| Formula | Symmetry | System | Theory | Remark | Acceptor ionization energy (-/0) [eV] |
|---|---|---|---|---|---|
| AgInGeTe4 | I-4 | Ni on In's site | ML-DD-RSH-CAM | further charges may be stable | 0.10 |